Approximate values from a learned model for real and hypothetical materials

* Mg2Sc2Te12Pt9Rh9 (space group Amm2), (100) surface: ML-RPBE adsorption energy of atomic nitrogen at the GGA-RPBE level 0.97 eV
* Pt2TcAl(1 1 1) surface (space group P4/mmm, #123): ML-RPBE adsorption energy of atomic oxygen at the GGA-RPBE level -0.34 eV
* TiV2S4(3 1 -1) surface (space group C2/m, #12): an ML model of the study of adsorption in HSE06+D4 (starting from r²SCAN's structures) adsorption energy of hydrogen from HSE06 with the D4 dispersion correction 0.33 eV
* LuIr3Ga2(21-32) surface (space group P6/mmm, #191): ML-RPBE adsorption energy of atomic hydrogen at the GGA-RPBE level -0.64 eV